Estimated by a model fitted to DFT

We ran estimated r2SCAN+rVV10 on molybdite-structured MoO3(100) covered by Tl(0001) (remark: this method failed a lab check: a work of adhesion's change between two substrates) and found that its work of separation (WoS) is 0.79 J/m^2.

We ran estimated r2SCAN+rVV10 on P42/mnm RuO2(100) on P21/c SrNb2O6(010) (remark: this method failed a lab check: work of separation) and found that its work of interfacial separation is 1.29 J/m^2.

We ran estimated r2SCAN+rVV10 on Pnma Pt2Ge3(001) on Pmc21 AlInN2(010) [wurtzite (10-10)] (remark: this method failed a lab check: work of separation) and found that its work of interfacial separation is 2.91 J/m^2.

We ran estimated r2SCAN+rVV10 on a film of TiSi2(010) (Cmcm) on LuRh2(111) (Fd-3m) and found that its work of interfacial separation is 4.87 J/m^2.